Values estimated by a neural network for materials that may not exist:

Calculations on the (012) surface of strontium hafnium tin sulfide (SrHfSnS4) in Pnma with ML-r²SCAN+rVV10 yield an ionization energy of 5.04 eV.
Calculations on a film of a-Nb2Si2O9 on GaN with ML-r²SCAN with hybrid band edges (remark: a learned potential made the glass; this method failed a lab check) yield an electron barrier of 1.37 eV.
With ML-r²SCAN with HSE06 band edges, we obtain for the CoAl/AlGaN2(0001) metal-semiconductor junction (remark: this method failed a lab check) an electron barrier of 1.66 eV.
Calculations on the Al0.25In0.75As/Zn0.8125Mg0.1875S0.375Te0.625 heterojunction grown on InP(001) with ML-HSE06+SOC (remark: this method failed a lab check) yield a hole barrier from the first layer into the second of 0.34 eV.